Estimates, from a fitted model

For each compound: ML-estimated band gap [electron-volts]; ML-estimated formation enthalpy per atom [eV/atom]; ML-estimated temperature of fusion [K]; ML-estimated high-frequency permittivity
As2Pd3Se8 is 1.32 -0.24 800 9.8
Sn3Bi2Se7O24 is 3.90 -1.18 950 3.88
Ta1.9Sb0.1Cd2O7 is 3.84 -2.44 1800 4.69
Cu0.7Ag0.3In5S8 is 1.41 -0.69 1300 6.6
Ge0.9Nb0.1O2 is 4.34 -2.00 1400 3.35
Al0.07Ga0.93N is 3.47 -0.78 2200 5.0
I-43d Sr3S4 is 2.56 -2.06 1600 4.92
Sr2CuIrO6 is 0.61 -1.84 1500 8.1
Li2B2Fe2O7 is 2.47 -2.25 1300 3.71
RbAgZrTe3 is 0.54 -0.91 1200 9.8
P21/c KYSnS4 is 2.47 -1.45 1200 4.79
Ba0.03Sr0.97LiH3 is 3.78 -0.58 1100 4.41
DyTl2Cu3Se4 is 1.02 -0.71 1100 10.2
Tl3PO3 is 2.51 -1.41 730 5.4
Li2BaSiSe4 is 3.21 -1.43 1300 4.93
RbAg2PSe4 is 2.20 -0.46 890 6.1
Rb2HfAg2S4 is 2.80 -1.18 1300 4.50
Mn3Zn3Mo3SbN7 is 0.75 -0.42 1500 13.1
OZnB6 is 2.53 -0.60 2000 6.6
RbCuZrSe0.75S2.25 is 1.30 -1.41 1300 7.0
Ta2P2AgO9N is 3.27 -2.40 1400 3.66
Na2In2Si0.9Sn0.1S6 is 3.22 -1.00 1100 4.27
LiV0.95Au0.05F6 is 2.85 -2.85 540 2.51
HoSr2SbO6 is 4.09 -3.04 2500 3.66
LaMoO4Cl is 3.55 -2.71 1500 3.91
Na3YSb0.06Bi1.94O6 is 2.81 -2.02 1300 4.32
Sn0.9In0.1Te is 0.26 -0.30 910 37.8
Li3As2In3S3Se6 is 2.20 -0.73 890 6.1
Cs0.99Rb0.01BiS2 is 1.37 -0.79 1000 6.4
HgCuPSe4 is 1.42 -0.24 900 8.8
IrLa4O8Yb3 is 0.65 -3.22 2200 6.5
Cd3Bi6S10I is 1.30 -0.45 1100 10.6